Formula & Method & Remark & Electron barrier [eV] \\
\hline
Zr2Rh/CdSe (0001) stack & ML-r2SCAN with HSE06 band edges & this method failed a lab check & -0.56 \\
Ta2Ni/H-terminated diamond (110) stack & ML-r2SCAN with HSE06 band edges & this method failed a lab check & 4.75 \\
HfAl3/AlN (0001) stack & ML-r2SCAN with HSE06 band edges & this method failed a lab check & 2.61 \\
NiSb/O-terminated diamond (110) stack & ML-r2SCAN with HSE06 band edges & this method failed a lab check & 3.84 \\
Ti3Pd5/H-terminated diamond (001) stack & ML-r2SCAN with HSE06 band edges & this method failed a lab check & 4.72 \\
TiCu2Al/β-Ga2O3 (100) stack & ML-r2SCAN with HSE06 band edges & this method failed a lab check & 0.10 \\
YIn3 on Si(001) & ML-r2SCAN with HSE06 band edges & this method failed a lab check & 0.16 \\
Pt2Sn3/InAs (001) stack & ML-r2SCAN with HSE06 band edges & this method failed a lab check & -0.32 \\
PdCu3/ZnSe (001) stack & ML-r2SCAN with HSE06 band edges & this method failed a lab check & 1.16 \\
Be2Fe/AlGaN2 (000-1) stack & ML-r2SCAN with HSE06 band edges & this method failed a lab check & 1.44 \\
TiB/SiGe (110) stack & ML-r2SCAN with HSE06 band edges & this method failed a lab check & 0.60 \\
TiPt3 on AlGaSb2(001) & ML-r2SCAN with HSE06 band edges & this method failed a lab check & 0.55 \\